| crystal | symmetry | case | method | result |
|---|---|---|---|---|
| Hf$_3$TiN | Cm | - | ML-r²SCAN+rVV10 | formation energy -0.83 eV per atom |
| MnS | P63/mmc | (20-23) surface | ML-r²SCAN+rVV10 | E$_{surf}$ 0.89 J m-2 |